Output of a DFT surrogate for materials that may not exist (not first-principles results):

[ML-r2SCAN meta-GGA] Ho2ZrZn4 in R3: ε_2 at 1.25 eV excluding the intraband (Drude) term = 30.3